ML-r²SCAN predicts that monoclinic K2InNi3S5 (C2/c, No. 15) has an average electron effective mass of 3.1 mₑ.

ML-r2SCAN+rVV10 gives a-Zn0.46W0.27Ga0.2Si0.07O1.71 (remark: a learned potential made the glass) a Young's modulus of elasticity of 61 GPa.

ML-r2SCAN+D3 predicts that a-Ga0.09S0.91 (remark: a learned potential made the glass) has a formation energy per atom (ΔEf) of -0.07 eV/atom.

ML-r2SCAN+rVV10 gives rhombohedral Sr4OMoH2 (R-3m, No. 166) a shear modulus of elasticity of 19.6 GPa.

ML-r2SCAN+rVV10 predicts that a dilute Fe solute in C (P63/mmc) has a solution enthalpy referenced to the pure solute element of 5.31 eV.

ML-HSE06 predicts that triclinic Y16C7NS8 (P-1, No. 2) has a formation energy of -1.52 eV/atom.

an ML model of a dielectric-dependent hybrid with spin–orbit coupling gives the KTaO3–Ba0.5Pb0.5ZrO3 heterointerface, coherently strained to (001)-oriented BaTiO3 (remark: this method failed a lab check) a CBM of the second layer relative to the first layer of 1.06 eV.

ML-r2SCAN+U gives orthorhombic KCrSb2O7 (Pnma, No. 62) (T = 300 K) a lattice thermal conductivity without isotope scattering of 4.4 W/m-K.

ML-r²SCAN predicts that AlNb3O9 (C2/c) (remark: without LO-TO splitting) has a highest-frequency Γ mode without LO–TO splitting of 1003 cm-1.

ML-r²SCAN gives Ta2AgBi (P4/mmm) a free-carrier plasma frequency of 4.63 eV.

ML-r²SCAN gives a neutral N vacancy in LiBe2NOF6 (P3121) (N-rich) a ΔEf of 3.96 eV.

ML-r²SCAN predicts that (Mo,Y)Ox-inserted amorphous SiO2/HfO2 (inserted cations: 50% Mo, 50% Y) (remark: a learned potential made the glass; this method failed a lab check; the HfO2 is largely crystalline) has a ΔVT of -0.257 V.

ML-r²SCAN predicts that amorphous SiO2/HfO2 with an oxide layer of 75% Eu and 25% Ge (remark: a learned potential made the glass; this method failed a lab check; the HfO2 is largely crystalline) has a ΔVT of -0.363 V.

ML-r2SCAN+rVV10 with HSE06 band edges gives Te on Mg's site in Mg3BeTe4 (I-42m) (remark: further charges may be stable) a (+/0) defect level above the top of the valence band of 0.77 eV.

ML-r2SCAN+rVV10 gives the single-layer PbI2/Ag (100) interface an unrelaxed work of adhesion of 0.40 J m⁻².

ML-r2SCAN+rVV10, quasi-harmonic to first order gives Cs2RbVO4 (P1) a mean linear thermal expansion coefficient at 300 K from r2SCAN of 22.0 ×10⁻⁶ K⁻¹.

ML-r²SCAN gives a (100)-oriented orthorhombic Ag2SeO4 surface (Fddd, No. 70) a surface energy of 0.32 J m⁻².

ML-r²SCAN predicts that orthorhombic Nb2Sb2TiO8 (Pcca, No. 54) has a shear modulus of elasticity of 52 GPa.

ML-r²SCAN predicts that Mn3Mo on an a-HfO2 substrate (remark: a learned potential made the glass; this method failed a lab check) has a Φm,eff of 3.97 eV.

ML-PBEsol gives triclinic Ca6Th2Ni17Pt2Rh (P1, No. 1) an electrical resistivity at 300 K of 51 μΩ·cm.

ML-r²SCAN gives a (11-22)-oriented hexagonal Pt2SrAu3 surface (P6_3/mmc, No. 194) an electron work function of 4.25 eV.

ML-RPBE gives a (100)-oriented orthorhombic Y2RuSi surface (Amm2, No. 38) an E_ads(Cl) from RPBE of -2.61 eV.

ML-HSE06 gives orthorhombic Na2AlCuGeAs3 (P2_12_12_1, No. 19) an ε∞ of 9.6.

ML-r²SCAN predicts that a (010)-oriented triclinic Zr8Pd3 surface (P-1, No. 2) has an electron work function of 3.63 eV.

ML-r²SCAN gives Eu6GdSe3BrF8 (Pnma) an average electron effective mass of 1.35 mₑ.

ML-r2SCAN+U predicts that orthorhombic Na2InMoF8 (Cmmm, No. 65) has a formation energy of -2.88 eV/atom.

ML-r²SCAN predicts that Mg dissolved in Cu at 900 K has a Gibbs free energy of grain boundary segregation of -0.44 eV.

ML-r2SCAN with hybrid band edges gives Si with an a-BO0.6N0.6 overlayer (remark: a learned potential made the glass; this method failed a lab check) a conduction band offset (barrier for electrons) of 3.24 eV.

ML-r²SCAN predicts that CaGa5Si3 (Pm) has a bulk modulus B0 of 65 GPa.

ML-r2SCAN+rVV10 gives triclinic SrLiGa2Se5 (P1, No. 1) an average electron effective mass of 0.85 mₑ.

ML-r2SCAN+rVV10 gives a two-layer Cr3S4 slab (remark: this method failed a lab check) a W_sep of 0.366 J m⁻².

ML-HSE06 predicts that cubic Sc2CS (Fd-3m, No. 227) has an estimated VBM–CBM gap of 0.17 eV.